Rough figures, taken from calculations and perturbed at random

corundum (alumina), La$_\text{Al}$ center / approximate HSE / (+1/+2) level relative to the valence band maximum 0.75 eV
monoclinic HZO (HfZrO$_4$) (#7), Y$_\text{Zr}$-Al$_\text{Zr}$, ordered mixed crystal / approximate HSE (remark: the host may rearrange around Al_Zr–Y_Zr(+1)) / (0/+1) level relative to the valence band maximum 0.24 eV
zircon-type hafnium silicate, V$_\text{Hf}$ center / approximate HSE (remark: the host may rearrange around v_Hf(+2); the host may rearrange around v_Hf(+1)) / (+1/+2) level relative to the valence band maximum 0.5 eV
monoclinic hafnium oxide (#14), V$_\text{O}$-Si$_\text{Hf}$ / approximate HSE / (−1/0) level relative to the valence band maximum 5.11 eV